ML estimates for real and hypothetical materials:

ML-DFT (r2SCAN) gives Cr2Pt8As in P4/mmm a real dielectric function ε$_1$(633 nm) of -2.3.
ML-DFT (r2SCAN) gives Ti2AlP in P63/mmc a real dielectric function ε$_1$(633 nm) of 3.7.
ML-DFT (r2SCAN) gives Ca2Pd2Sb in C2/c a real dielectric function ε$_1$(633 nm) of 1.1.
ML-DFT (r2SCAN) predicts that Ga$_2$Cu$_9$Mg in R$\bar{3}$m, no. 166 has a real dielectric function ε$_1$(633 nm) of -14.8.
ML-DFT (r2SCAN) gives MgZn$_3$Zr$_{12}$ in P4/mmm, no. 123 a real dielectric function ε$_1$(633 nm) of -5.8.
ML-DFT (r2SCAN) gives AuRuY in Pnma, no. 62 a real dielectric function ε$_1$(633 nm) of 0.0.
ML-DFT (r2SCAN) gives Ir$_2$TiAuCa in I$\bar{4}$m2, no. 119 a real dielectric function ε$_1$(633 nm) of 7.1.
ML-DFT (r2SCAN) gives NiRuPr in P4/nmm, no. 129 a real dielectric function ε$_1$(633 nm) of -3.3.
ML-DFT (r2SCAN) predicts that Mg4Co3Ga16 in P4332 has a real dielectric function ε$_1$(633 nm) of -2.7.
ML-DFT (r2SCAN) gives ZnRhNb$_2$N in P4/mmm, no. 123 a real dielectric function ε$_1$(633 nm) of 1.6.
ML-DFT (r2SCAN) gives LaMg2AuSr in I4mm a real dielectric function ε$_1$(633 nm) of -10.0.
ML-DFT (r2SCAN) gives Ag$_3$Pt$_2$Mg$_4$ in C2/m, no. 12 a real dielectric function ε$_1$(633 nm) of -14.3.
ML-DFT (r2SCAN) predicts that Ni2Au12Ga5 in R-3m has a real dielectric function ε$_1$(633 nm) of -13.0.
ML-DFT (r2SCAN) gives Ca2Cu3Al in P63/mmc a real dielectric function ε$_1$(633 nm) of -9.6.
ML-DFT (r2SCAN) predicts that Pt$_2$SbTe in Pmmn, no. 59 has a real dielectric function ε$_1$(633 nm) of -13.3.
ML-DFT (r2SCAN) gives Pt$_4$PdMn in Cmmm, no. 65 a real dielectric function ε$_1$(633 nm) of -13.5.
ML-DFT (r2SCAN) gives MgSc$_2$ in I4/mmm, no. 139 a real dielectric function ε$_1$(633 nm) of -3.8.
ML-DFT (r2SCAN) gives Ag$_2$Pt$_7$PdSb$_2$ in I4/mmm, no. 139 a real dielectric function ε$_1$(633 nm) of -9.5.
ML-r2SCAN+rVV10 predicts that Sr2InAg3Sb4 in P-4m2 has a real dielectric function ε$_1$(633 nm) of 9.3.
ML-DFT (r2SCAN) gives BiGa$_6$Ca$_2$B in R$\bar{3}$m, no. 166 a real dielectric function ε$_1$(633 nm) of -1.9.
ML-DFT (r2SCAN) gives Fe$_8$MgY$_3$ in R3m, no. 160 a real dielectric function ε$_1$(633 nm) of -3.7.
ML-DFT (r2SCAN) predicts that Sn$_3$Zn$_3$Sc$_2$ in Pmmm, no. 47 has a real dielectric function ε$_1$(633 nm) of -10.2.
ML-DFT (r2SCAN) gives Mg2RuPt3Ga4 in P-4m2 a real dielectric function ε$_1$(633 nm) of -8.5.
ML-DFT (r2SCAN) predicts that MgCaAs$_2$ in Pnma, no. 62 has a real dielectric function ε$_1$(633 nm) of 6.1.
ML-DFT (r2SCAN) gives MnY2Ge3 in Pmm2 a real dielectric function ε$_1$(633 nm) of 2.8.
ML-DFT (r2SCAN) predicts that RuNiMnGe in I$\bar{4}$m2, no. 119 has a real dielectric function ε$_1$(633 nm) of 5.6.
ML-DFT (r2SCAN) predicts that AuPt$_4$La$_2$Ge$_3$ in P$\bar{4}$m2, no. 115 has a real dielectric function ε$_1$(633 nm) of -0.5.
ML-DFT (r2SCAN) predicts that Y3Mg2ZnAu2In in Amm2 has a real dielectric function ε$_1$(633 nm) of -6.5.
ML-DFT (r2SCAN) predicts that GaZn$_2$Ag$_2$ in C2/c, no. 15 has a real dielectric function ε$_1$(633 nm) of -12.3.
ML-DFT (r2SCAN) gives Ni$_3$Mg$_9$La in C2/m, no. 12 a real dielectric function ε$_1$(633 nm) of -7.8.
ML-DFT (r2SCAN) predicts that GaSc$_4$Zr in Cmcm, no. 63 has a real dielectric function ε$_1$(633 nm) of -1.5.
ML-DFT (r2SCAN) predicts that Ga$_{10}$Ti$_7$Sc$_7$ in C2/m, no. 12 has a real dielectric function ε$_1$(633 nm) of 0.8.